Task: estimate the ML-DD-RSH-CAM result for a P-on-Al antisite in tetragonal Al2AsP in P-4m2 (remark: further charges may be stable).
Answer: transition level above valence band (0/-1) 2.21 eV

Q: What does ML-DD-RSH-CAM give for a C-on-As substitution in monoclinic Zn2Si2SbAs3 in C2 (remark: further charges may be stable)?
A: The transition level above valence band (0/-1) is 0.02 eV.

Q: What does ML-r2SCAN with HSE06 band edges give for a Li-on-Zn substitution in monoclinic ZnBa2O3 in C2/c (remark: further charges may be stable)?
A: The transition level above valence band (0/-1) is 0.75 eV.

Task: estimate the ML-HSE06 result for a N-on-O substitution in tetragonal SrTe3O8 in P42/m (remark: further charges may be stable).
Answer: transition level above valence band (0/-1) 1.31 eV

Task: estimate the ML-r2SCAN with HSE06 band edges result for a vacant In site in tetragonal InCu2BS4 in I-4 (remark: further charges may be stable).
Answer: transition level above valence band (0/-1) 0.40 eV

Task: estimate the ML-DD-RSH-CAM result for a vacant O site in triclinic C13H16O2 in P-1 (remark: further charges may be stable).
Answer: transition level above valence band (0/-1) 5.24 eV

Task: estimate the ML-r2SCAN with HSE06 band edges result for a N-on-Se substitution in trigonal ScAgSe2 in P-3m1 (remark: further charges may be stable).
Answer: transition level above valence band (0/-1) 0.00 eV

Task: estimate the ML-r2SCAN with HSE06 band edges result for an O-on-As substitution in tetragonal AuAsS2 in I-42d (remark: further charges may be stable).
Answer: transition level above valence band (0/-1) 0.44 eV

Q: What does ML-DD-RSH-CAM give for a Mg-on-Al substitution in rhombohedral Al4C3 in R-3m (remark: further charges may be stable)?
A: The transition level above valence band (0/-1) is 0.09 eV.

Q: What does ML-HSE06 give for a Te-on-S substitution in orthorhombic Ca2SiS4 in Pnma (remark: further charges may be stable)?
A: The transition level above valence band (0/-1) is 4.01 eV.

Task: estimate the ML-r2SCAN with HSE06 band edges result for a vacant O site in orthorhombic SrB2O4 in Pbcn (remark: further charges may be stable).
Answer: transition level above valence band (0/-1) 6.52 eV

Task: estimate the ML-r2SCAN+rVV10 with HSE06 band edges result for Ga vacancy in AgMg2GaS4 in I-42m (remark: further charges may be stable).
Answer: transition level above valence band (0/-1) 1.50 eV

Task: estimate the ML-r2SCAN with HSE06 band edges result for Cu vacancy in Y3CuPbSe7 in P63 (remark: further charges may be stable).
Answer: transition level above valence band (0/-1) 0.12 eV

Task: estimate the ML-HSE06 result for a Ge-on-Si substitution in monoclinic SiS2 in P21/c (remark: further charges may be stable).
Answer: transition level above valence band (0/-1) 3.31 eV

Q: What does ML-r2SCAN with HSE06 band edges give for a Dy-on-K substitution in monoclinic CuK2P4O12 in Cc (remark: further charges may be stable; 4f levels left out)?
A: The transition level above valence band (0/-1) is 4.22 eV.

Task: estimate the ML-HSE06 result for a Mg-on-Al substitution in monoclinic Al2GaCu3Se6 in C2 (remark: further charges may be stable).
Answer: transition level above valence band (0/-1) 0.05 eV

Task: estimate the ML-r2SCAN with HSE06 band edges result for an O interstitial in monoclinic Zn3CdAs4O14 in P21 (remark: further charges may be stable).
Answer: transition level above valence band (0/-1) 2.36 eV

Task: estimate the ML-r2SCAN+rVV10 with HSE06 band edges result for Te on Ba's site in BaTe in F-43m (remark: further charges may be stable).
Answer: transition level above valence band (0/-1) 1.88 eV

Task: estimate the ML-HSE06 result for a Mg-on-B substitution in hexagonal BN in P63/mmc (remark: further charges may be stable).
Answer: transition level above valence band (0/-1) 1.64 eV

Task: estimate the ML-r2SCAN with HSE06 band edges result for a N-on-O substitution in monoclinic TaScO4 in P2/c (remark: further charges may be stable).
Answer: transition level above valence band (0/-1) 2.14 eV

Q: What does ML-r2SCAN+rVV10 with HSE06 band edges give for Mg on In's site in ZnInAsTe in R3m (remark: further charges may be stable)?
A: The transition level above valence band (0/-1) is 0.02 eV.

Task: estimate the ML-DD-RSH-CAM result for a vacant O site in triclinic Zr3Ac4O12 in P1 (remark: further charges may be stable).
Answer: transition level above valence band (0/-1) 5.68 eV

Q: What does ML-r2SCAN+rVV10 with HSE06 band edges give for Al on Sn's site in Ag2HgSnTe2Se2 in C2 (remark: further charges may be stable)?
A: The transition level above valence band (0/-1) is 0.02 eV.

Q: What does ML-HSE06 give for Cu in an interstitial position in orthorhombic AlAuTe2 in Ibam (remark: further charges may be stable)?
A: The transition level above valence band (0/-1) is 1.55 eV.